Task: estimate the ML-HSE06 result for MoO(P2O7) (space group C2/m, monoclinic).
Answer: estimated band gap 2.76 eV

Q: What does ML-HSE06 give for Cd2Co2F10·H2O (space group Cmce, orthorhombic)?
A: The estimated band gap is 4.36 eV.

Q: What does ML-HSE06 give for NiTeO2 (space group P1)?
A: The estimated band gap is 1.99 eV.

Task: estimate the ML-HSE06 result for FeNi2GaC (iron nickel gallium carbide) (space group P4/mmm, tetragonal).
Answer: estimated band gap 0.00 eV